Estimates, from a fitted model

Each compound, then its ML-estimated band gap E_g [eV]
AlCaF6K (P-31c, trigonal) is 11.41
RbDyZn0.25Cd0.75S3 is 3.12
Ni1.8Ca0.2SiO4 is 4.33
Ge0.95Sn0.05Bi2Te4 is 0.20
In1.01Cu0.73Se2.27 is 0.93
Ag2Ga2TeS3 is 2.21
Bi3BSeO9 is 3.06
Li1.7Rb0.3Tl2B10O17 is 4.43
Na6Fe1.9Ho0.1O5 (C2/m, monoclinic) is 1.86
Pb0.95Sr0.05O2 is 1.75
AgCdPS4 is 2.71
Al2Tl3CuSe12 (P21/c) is 1.17
AlBa4N3O is 1.51
RbCs4Se16O5 is 2.12
PtCs2GeBr6 is 1.76
AlAs0.48Sb0.52 (F-43m, cubic) is 1.68
Rb2Dy4GeO9 is 4.75
TlGaCl4 is 4.77
Sb3O4Cl is 3.12
Mo2LaPS8 is 1.75
Li0.8Ag0.2AlSe2 is 3.32
Y0.2Lu0.8O0.7H1.6 is 3.05
YKO2 is 6.05
LiGa0.1Al0.9B14 (Imma, orthorhombic) is 1.79